A fitted model's guesses for possibly hypothetical materials

[ML-r2SCAN+rVV10] SrCaCdAsP (Cmc21), (131) surface: ionization potential (IP) = 3.8 eV
[ML-DFT (r2SCAN)] La7ScAs8Se8 (Pnma), (001) surface: ionization potential (IP) = 5.1 eV
[ML-DFT (r2SCAN)] orthorhombic CuInS2 (copper indium sulfide) (Pnma), (001) surface plane: ionization potential (IP) = 5.4 eV
[ML-DFT (r2SCAN)] monoclinic C14H10O6U (C2/m), (110) surface plane: ionization potential (IP) = 6.6 eV
[ML-DFT (r2SCAN)] monoclinic Y2PtZrO6 (yttrium platinum zirconium oxide) (Cm), (001) surface plane: ionization potential (IP) = 5.2 eV
[ML-r2SCAN+rVV10] BaCuP (R-3), (01-12) surface: ionization potential (IP) = 2.7 eV
[ML-r2SCAN+rVV10] monoclinic CdBeI4 (cadmium beryllium iodide) (P21/c), (011) surface plane: ionization potential (IP) = 6.5 eV
[ML-DFT (r2SCAN)] Na2SbF5 (Cmcm), (010) surface: ionization potential (IP) = 6.8 eV
[ML-r2SCAN+rVV10] melilite-type Ba2ZnGe2O7, (101) surface plane: ionization potential (IP) = 5.5 eV
[ML-DFT (r2SCAN)] rhombohedral BaSc2Si2O8 (R-3), (2-1-13) surface plane: ionization potential (IP) = 6.6 eV
[ML-r2SCAN+rVV10] triclinic Ca4TiN4 (calcium titanium nitride) (P-1), (100) surface plane: ionization potential (IP) = 2.4 eV
[ML-DFT (r2SCAN)] CsSc3Te5 (C2/m), (10-1) surface: ionization potential (IP) = 4.6 eV
[ML-r2SCAN+rVV10] orthorhombic FeInO3 (iron indium oxide) (Pna21), (010) surface plane: ionization potential (IP) = 6.1 eV
[ML-r2SCAN+rVV10] orthorhombic Sr2ZnAs2 (strontium zinc arsenide) (Cmc21), (130) surface plane: ionization potential (IP) = 3.3 eV
[ML-DFT (r2SCAN)] monoclinic Nd2Be2O5 (neodymium beryllium oxide) (C2/c), (001) surface plane (remark: 4f levels left out): ionization potential (IP) = 5.5 eV
[ML-DFT (r2SCAN)] cubic Lu6WO12 (lutetium tungsten oxide) (Fm-3c), (331) surface plane: ionization potential (IP) = 5.6 eV
[ML-DFT (r2SCAN)] monoclinic BaMgF4 (barium magnesium fluoride) (C2/c), (20-1) surface plane: ionization potential (IP) = 8.1 eV
[ML-r2SCAN+U] triclinic CaFeO3 (calcium iron oxide) (P-1), (100) surface plane: ionization potential (IP) = 5.6 eV
[ML-DFT (r2SCAN)] monoclinic Na2Hg2Te3 (sodium mercury telluride) (P21/c), (10-2) surface plane: ionization potential (IP) = 4.8 eV
[ML-DFT (r2SCAN)] La2O3 (R-3), (21-34) surface: ionization potential (IP) = 4.1 eV
[ML-DFT (r2SCAN)] orthorhombic K4ErSc3Te8 (potassium erbium scandium telluride) (Ama2), (010) surface plane (remark: 4f levels left out): ionization potential (IP) = 3.7 eV
[ML-r2SCAN+rVV10] monoclinic Ca3PbS4 (calcium lead sulfide) (P21/m), (012) surface plane: ionization potential (IP) = 4.7 eV
[ML-DFT (r2SCAN)] monoclinic Gd2HgS4 (gadolinium mercury sulfide) (C2/c), (10-1) surface plane: ionization potential (IP) = 6.0 eV
[ML-r2SCAN+U+rVV10] tetragonal FeP2O4 (P42/mbc), (110) surface plane: ionization potential (IP) = 5.5 eV
[ML-DFT (r2SCAN)] MgSc2O4 (Cmcm), (130) surface: ionization potential (IP) = 5.3 eV
[ML-r2SCAN+rVV10] SbGeSe3 (P-31m), (0001) surface: ionization potential (IP) = 5.4 eV
[ML-DFT (r2SCAN)] monoclinic La3BiO6 (lanthanum bismuth oxide) (C2/m), (401) surface plane: ionization potential (IP) = 4.6 eV
[ML-DFT (r2SCAN)] Cs4Li3Fe3Ag2F18 (I-42m), (102) surface: ionization potential (IP) = 5.0 eV
[ML-DFT (r2SCAN)] orthorhombic Li2CuVO4 (lithium copper vanadium oxide) (Pmn21), (110) surface plane: ionization potential (IP) = 4.0 eV
[ML-r2SCAN+rVV10] triclinic Mg6Sn4Ge2Sb6As3P3 (P-1), (10-1) surface plane: ionization potential (IP) = 4.8 eV
[ML-r2SCAN+rVV10] monoclinic CaLaYPo4 (Cm), (11-3) surface plane: ionization potential (IP) = 4.9 eV
[ML-r2SCAN+rVV10] monoclinic Na3LuLa2S6 (sodium lutetium lanthanum sulfide) (C2/m), (10-1) surface plane: ionization potential (IP) = 5.3 eV